Predictions of a model fitted to DFT for known or invented materials:

crystal  symmetry  case  functional  result
BaSrZnCu  #160  -  ML-r2SCAN+rVV10  elastic stiffness C13 11 GPa
Ti3H5  C2/m  -  ML-DFT-r2SCAN  DOS at EF 0.38 per eV per atom
SrIr2GaAs  #129  -  ML-DFT-r2SCAN  elastic stiffness C11 199 GPa
ordered AlAs0.5P0.5  #122  -  ML-DFT-r2SCAN  mean phonon frequency 274 cm^-1
Mn5GaCo4Cu4Sn2Bi3  #6  neutral Co vacancy defect  ML-DFT-r2SCAN  net magnetic moment of the vacancy supercell relative to the pristine supercell -0.83 μ_B
Sc5Se5S2  #12  -  ML-r2SCAN+rVV10  elastic stiffness C33 139 GPa
Mg9V16O25  #12  -  ML-r2SCAN+U  electron effective mass along [001] 0.7 mₑ
Y2MnInN  #99  -  ML-DFT-r2SCAN  absorptive part ε2 of the interband dielectric function averaged from 800 to 2500 nm 22